## trigonal Hf2 Mo1 O4 (P3, trigonal)
ML-r2SCAN+rVV10 results
bulk modulus: 193 GPa